Machine-learning estimates for known or invented materials:

When Cr4Sb3TeAs4 [P21] is calculated with ML-r2SCAN+rVV10, the mean lattice thermal conductivity with one isotope of each element at 300 K by the Boltzmann equation in r2SCAN is 9.8 W/(m K).

We ran ML-r2SCAN+rVV10 on amorphous La39Ti24Sc24Zr13 oxide (remark: a learned potential made the glass) and found that its density is 5.20 g/cm³.